The numbers that follow are not calculations or measurements: all are machine-learned estimates of what the specified method would give. Some random noise has been added.

For the binding energy of the complex (positive means attraction) for neutral pair from neutral constituents of a vacancy of W next to vanadium on W's site in 2H-WS2 (P63/mmc), ML-predicted HSE06 yields 0.33 eV.
As for silver in an interstitial position complexed with bromine replacing fluorine in calcium fluoride (CaF2) (Fm-3m), the binding energy of the complex for neutral pair from neutral constituents (positive = bound) with ML-predicted HSE06 comes out at 0.1 eV.
If you need the pairing energy for neutral defects (positive = bound) for C on O's site next to Sn on Ti's site in tetragonal SrTiO3 (I4/mcm), ML-predicted HSE06 gives 0.0 eV.
The ML-predicted HSE06 prediction for the pairwise binding energy of an added O atom on top of the layer directly beside an added Cr atom on top of the layer in single-layer MoTe2 (remark: all defects neutral) is 0.9 eV.
The ML-predicted HSE06 functional places the binding energy for neutral pair from neutral constituents (positive means attraction) for a vacancy of O next to interstitial Cl in ZrSiO4 (I41/amd) at 9.53 eV.
We report the ML-predicted HSE06 binding energy (positive if they attract) (between neutral defects) for germanium replacing hafnium next to sodium at an interstitial site in monoclinic ordered Hf$_{0.5}$Zr$_{0.5}$O$_{2}$ (Pc, #7, ordered alloy) as 1.2 eV.
We report the ML-predicted HSE06 pairing energy for neutral pair from neutral constituents (energy released on pairing) for an O vacancy adjacent to Sc incorporated on the Mg sublattice in MgO (Fm-3m) as 0.65 eV.
Density functional theory with ML-predicted HSE06 puts the E$_{bind}$ (> 0 is attractive) for neutral defects for the Va$_{Si}$–Pd$_{Si}$ center in β-N$_4$Si$_3$ at 4.15 eV.
Entry for a pair of adjacent defects in single-layer WS2 comprising a single Bi atom replacing S and one Be atom in place of a host W atom: ML-predicted HSE06 neutral-pair binding energy = 1.4 eV.
Within the ML-predicted HSE06 approximation, the pairing energy for neutral defects (positive means attraction) for a complex of a native oxygen interstitial and platinum incorporated on the indium sublattice in InGaZnO₄ (P2/m, alloy in an ordered configuration) takes the value about -0.2 eV.
